Machine-learning estimates, not calculations

According to surrogate HSE06 hybrid DFT, the Fe_Hf-H_i associate in orthorhombic HfO2 (Pca21) (remark: shallow levels aren't counted) has a (−1/−3) thermodynamic transition level above the valence band edge of 4.55 eV.

According to surrogate HSE06 hybrid DFT, the Cu_i-Na_i associate in Si has a pair binding energy for EF at the CBM (positive = bound) of 0.37 eV.